These calculated values have been blurred a little, so none is exact.

Based on approximate r²SCAN+rVV10 with HSE06 band edges, the electron barrier from La2TiO5 into GaGeTe for the α-GaGeTe (0001)/orthorhombic La2TiO5 (001) heterojunction is estimated at about -2.0 eV.
Turning to the AlGaSb (Al fraction 0.8125)/GaSb interface grown on GaSb(110), the approximate HSE06 + SOC electron barrier from Al0.8125Ga0.1875Sb into GaSb amounts to about -0.48 eV.
For a complex of a hafnium atom occupying an yttrium lattice site and a vacancy on the oxygen sublattice in C-type yttrium oxide, we find the approximate HSE06 (+1/+2) thermodynamic transition level below the conduction band edge to be 2.23 eV.
Modelling La in Pt at 900 K with approximate r2SCAN, one finds that the E_seg,min is about -3.1 eV.
According to approximate HSE06, the association energy (neutral pair from neutral constituents, energy released on pairing) for Cl on S's site next to Ti on Mo's site in 2H-MoS2 (P63/mmc) equals about 1.73 eV.
At the approximate r²SCAN+rVV10 with HSE06 band edges level, the n-type Schottky barrier for Ni (001) in contact with AlF3 (01−12) is about 2.59 eV.
